Within ML-r²SCAN, Ag10B14O25Br2 (F23, cubic) is found to have a static dielectric constant of 10.3.
Cu2ZnGeSeS3 (P1) was studied in ML-r²SCAN, where its static dielectric constant equals 10.9.
ordered In0.5Al0.5Sb0.125As0.875 (P1, triclinic) was studied in ML-r²SCAN and r²SCAN+rVV10, where its static dielectric constant equals 12.5.
SnSr2BaO5 (Immm, orthorhombic) was studied in ML-r²SCAN, where its static dielectric constant equals 20.5.
Ba2GaUO6 (P21/c) was studied in ML-r²SCAN+U and HSE06, where its static dielectric constant equals 21.0.
Within ML-r²SCAN, Sr5Al3B3C2O13 (C2) is found to have a static dielectric constant of 10.0.
C25H27N3O4 (P1, triclinic) was studied in ML-r²SCAN+U, with HSE06's ε∞, where its static dielectric constant equals 3.83.
CoNiCaF6 (P42nm, tetragonal) was studied in ML-r²SCAN+U and HSE06, where its static dielectric constant equals 6.08.
antifluorite Na2Te was studied in ML-r²SCAN, where its static dielectric constant equals 6.43.
In2SrP2 (P63/mmc, hexagonal) was studied in ML-r²SCAN and r²SCAN+rVV10, where its static dielectric constant equals 15.7.
Within ML-r²SCAN, Te2Mo3SeO18 (P-1, triclinic) is found to have a static dielectric constant of 26.1.
Within ML-r²SCAN and r²SCAN+rVV10, Sr2SiTe2Se2 (P21/m, monoclinic) is found to have a static dielectric constant of 13.4.
Y2S3 (R-3c, rhombohedral) was studied in ML-r²SCAN, where its static dielectric constant equals 14.7.
Within ML-r²SCAN, Al2LiO3F (R-3m, rhombohedral) is found to have a static dielectric constant of 8.4.
Hf2N2S (P-3m1, trigonal) was studied in ML-r²SCANh, where its static dielectric constant equals 20.6.
Within ML-r²SCAN, AgSrAlF6 (P321) is found to have a static dielectric constant of 6.9.